ML estimates for real and hypothetical materials (not simulated directly)

Pd(001) on K-ended KMgF3(001) | ML-r2SCAN+rVV10 (remark: this method failed a lab check) | contact angle: 142 degrees
V(110) on Li2O(111) | ML-r2SCAN+rVV10 (remark: this method failed a lab check) | contact angle: 138 degrees
Pt(001) on MoSi2(101) (molybdenum disilicide structure) | ML-r2SCAN+rVV10 (remark: this method failed a lab check) | contact angle: 17 degrees
Cd(0001) on SrMoO4(112) | ML-r2SCAN+rVV10 (remark: this method failed a lab check) | contact angle: 93 degrees
Os(0001) on CaTiO3(100) | ML-r2SCAN+rVV10 (remark: this method failed a lab check) | contact angle: 130 degrees
Ir(111) on TiAl-ended Ti3AlN(111) | ML-r2SCAN+rVV10 (remark: this method failed a lab check) | contact angle: 13 degrees
Ca(001) on W2B(101) | ML-r2SCAN+rVV10 (remark: this method failed a lab check) | contact angle: 1 degrees
CuAu(101) on PbWO4(001) (scheelite structure) | ML-r2SCAN+rVV10 (remark: this method failed a lab check) | contact angle: 124 degrees